Sr2MnSO6 in Imm2, (112) surface, from the bulk band edges by ML-r2SCAN+U -> ionization potential 4.81 eV